A fitted model's guesses for materials that may not exist (not simulated directly):

ML-r2SCAN+rVV10 predicts that LuS (100) (Fm-3m)/V3Ge (111) (Pm-3n) (remark: this method failed a lab check) has a work of separation per unit area of 2.31 J/m2.

ML-r2SCAN gives amorphous Si21.8B10.9Ti2.5O64.9 (remark: a learned potential made the glass) a low-frequency dielectric constant of 3.98.

ML-r2SCAN gives KGaP2S7 (C2) (remark: without LO-TO splitting) a highest-frequency Γ mode without LO–TO splitting of 601 cm⁻¹.

ML-r2SCAN gives ordered RuAs1.5P0.5 (No. 6) an estimated energy gap of 0.45 eV.